Machine-learning estimates, not calculations

Within ML-HSE06, the O vacancy adjacent to an interstitial C atom in bixbyite Y2O3 (remark: shallow levels aren't counted) is found to have a +6/+4 level relative to the VBM of 1.35 eV.
Within ML-predicted HSE06, a complex of Ni replacing an Al atom and an Al vacancy in wurtzite AlN (remark: shallow levels aren't counted) is found to have an energy of the +2/+1 transition above the valence band top of 0.05 eV.
Within estimated HSE06, the first-neighbour pair formed by one Cr atom in an interstitial position and a single Al atom replacing Ge in germanium (remark: shallow levels aren't counted) is found to have a +1/0 thermodynamic level (from VBM) of 0.41 eV.
Within ML-HSE06, the first-neighbour pair formed by Br at a site normally held by O and one Cl atom in place of a host O atom in bixbyite In2O3 (remark: shallow levels aren't counted) is found to have a ε(+4/+2) − E_V of 0.12 eV.
Within ML-predicted HSE06, a single In vacancy with substitutional I on the P site as its nearest neighbour in zinc-blende InP (F-43m) (remark: shallow levels aren't counted) is found to have a E(+1/0) − E_VBM of 0.19 eV.
The nearest-neighbour pair of Cu substituting for Hf and the Ga-on-Si substitution in hafnon, HfSiO4 was studied in ML-predicted HSE06 (remark: shallow levels aren't counted), where its transition level for -3/-4 relative to the VBM equals 3.9 eV.
Mg at a site normally held by Si and Al at a site normally held by Si on neighbouring sites in zircon, ZrSiO4 was studied in ML-predicted HSE06 (remark: shallow levels aren't counted), where its -1/-2 thermodynamic level (from VBM) equals 1.94 eV.
Fe on Sc's site next to interstitial H in C-type Sc2O3 was studied in ML-estimated HSE06 (remark: shallow levels aren't counted), where its transition level above valence band (+2/+1) equals 0.75 eV.